Please note that all values here are machine-learned estimates of the indicated method's results, not actual calculations or measurements. Some random noise has been added.

[ML-DFT-r2SCAN] The dopant segregation energy (best interface site relative to the semiconductor interior, negative if the interface is preferred) for an interstitial sulfur atom at the interface of Si(110) with an overlayer of TaGe₂ (remark: an idealized interface) is -2.0 eV.
The entry for bismuth on a host lattice site at the plane of contact between Ti₅Ge₃ and Ge(100) (remark: an idealized interface) records the ML-DFT-r2SCAN interface segregation energy as -1.6 eV.
The ML-DFT-r2SCAN value of the interfacial dopant segregation energy for substitutional zinc on the Ge site at the boundary between Ge(100) and a film of amorphous Al₂Si₂O₇ (remark: an idealized interface; a learned potential made the glass) is -1.5 eV.
Applied to carbon on a host lattice site at an interface site in the ReSi/Si(111) stack (remark: an idealized interface), ML-DFT-r2SCAN gives the segregation energy (energy change on moving the dopant from inside the semiconductor to its most stable interface site) as 0.49 eV.
With ML-DFT-r2SCAN, the segregation energy (energy change on moving the dopant from inside the semiconductor to its most stable interface site) for one nitrogen atom in an interstitial position sitting between the MgIn film and the Si(100) surface (remark: an idealized interface) is -2.8 eV.
Turning to a single tungsten interstitial at the interface between VSi₂ and Ge(111) (remark: an idealized interface), the ML-DFT-r2SCAN segregation energy (best interface site versus semiconductor bulk, negative values favour pile-up) amounts to -3.8 eV.
